Estimates, from a fitted model

For each compound: ML-estimated compression modulus [GPa]; ML-estimated Debye temperature [K]; ML-estimated rigidity [GPa]; ML-estimated volume per atom [Å³ per atom]
BaCo2O4 is 98, 342, 37.2, 13.60
Ta1 Ti1 Y1 Zr1 is 80, 224, 31.5, 22.3
As4 Ca1 Eu1 Fe4 is 59, 263, 36.1, 17.93
Zn1.9Mn1.1O4 is 173, 481, 61, 10.46
Co1 O4 Os1 is 230, 453, 80, 10.38
Fe2 Pd1 is 150, 347, 60, 13.32
Al1 N1 Sc2 is 119, 608, 85, 15.71
Cs3 Ga1 Te3 is 12.5, 114, 6.6, 45.3
Sm3AlSe3O3 is 93, 296, 43.3, 19.05
B1 In1 Mo1 is 179, 416, 97, 14.04
Al2 C1 In1 is 99, 402, 52, 15.44
Ag6 Cs2 Se13 Y6 is 47.0, 206, 23.4, 26.2
Cd1 Co1 O6 Si2 is 125, 517, 61, 11.18
As6 Ca3 Ga2 In2 is 55, 262, 30.2, 24.2
TaBi is 77, 191, 40.4, 23.0
B0.02C0.98 is 388, 1903, 414, 6.11
LaDy5 is 38.3, 167, 20.9, 32.1
CsN2.9O0.1 is 17.1, 163, 6.5, 21.7
SnCl4 (tin tetrachloride) is 8.1, 135, 4.60, 31.7
Br2 Cl2 Cu1 Pb1 is 19.0, 134, 8.1, 27.2
Ta2Pt0.96Eu0.04O6 is 238, 389, 80, 11.86
Fe2 Ga2 H2 O7 is 165, 585, 75, 9.38
Ba3 Bi3 Br3 Eu2 O9 is 47.7, 218, 25.2, 20.6
As3 Fe1 O9 is 64, 405, 37.3, 12.95
Ni2 Sb1 Tb1 is 114, 273, 42.9, 17.06
SrCCs2 is 12.4, 104, 4.82, 43.4
rhombohedral Ca3 O8 Ta2 (R-3m, rhombohedral) is 103, 400, 53, 13.55
Te0.9Se0.1 is 20.3, 152, 15.5, 32.7
B6Pt23 is 260, 226, 59, 13.64
Ti3Al0.3Sc0.8C1.8 is 148, 652, 102, 13.85
Ca1 Ge2 Mg1 O6 is 107, 519, 62, 11.73
Co71 Si29 is 221, 478, 86, 10.89